Surrogate-model predictions

formula  method  remark  separation work [J/m2]
hexagonal Os(0001) deposited on orthorhombic YScO<sub>3</sub>(110)  ML-predicted r2SCAN+rVV10  this method failed a lab check: work of separation  1.68
tetragonal Sr<sub>2</sub>Nb<sub>5</sub>O<sub>9</sub>(001) deposited on hexagonal SrAs(10-10)  ML-predicted r2SCAN+rVV10  this method failed a lab check: work of separation  1.27
hexagonal Pt<sub>2</sub>Ge(10-10) deposited on trigonal CaMg<sub>2</sub>As<sub>2</sub>(10-11)  ML-predicted r2SCAN+rVV10  this method failed a lab check: work of separation  1.72
P63/mmc Ti2AlN(0001) on P-3m1 Ta2C(10-10)  ML-predicted r2SCAN+rVV10  -  7.57
C2/m Pt3Si(110) on P4/mmm CoPt(001)  ML-predicted r2SCAN+rVV10  -  4.27
hexagonal TaB<sub>2</sub>(10-11) deposited on rhombohedral PdCoO<sub>2</sub>(01-12)  ML-predicted r2SCAN+rVV10  -  2.18
cubic Nb<sub>3</sub>Sn(111) deposited on hexagonal LaGa<sub>2</sub>(0001)  ML-predicted r2SCAN+rVV10  -  3.73
rhombohedral Ni<sub>3</sub>Se<sub>2</sub>(01-12) deposited on cubic VN(100)  ML-predicted r2SCAN+rVV10  -  0.64
orthorhombic CaAg(010) deposited on trigonal La<sub>2</sub>O<sub>3</sub>(0001)  ML-predicted r2SCAN+rVV10  this method failed a lab check: work of separation  0.84
P63/mmc Tb(0001) on Im-3m Ta(111)  ML-predicted r2SCAN+rVV10  -  3.56
Fm-3m Ag(111) on C2/c Pd5B2(201)  ML-predicted r2SCAN+rVV10  -  2.55
orthorhombic NiB(111) deposited on tetragonal ZnAl<sub>2</sub>Te<sub>4</sub>(100)  ML-predicted r2SCAN+rVV10  this method failed a lab check: work of separation  0.29